Machine-learning estimates for real and hypothetical materials (not first-principles results)

CaSi(AsO4)2(001) slab (space group C2/m, no. 12) by ML-r2SCAN => predicted E_g(surface) 3.89 eV
Be3WN4 (space group Immm, no. 71) by ML-DD-r²SCANH with spin-orbit coupling => smallest vertical gap relative to the band gap E_g, both from DD-r2SCANH 0.153 eV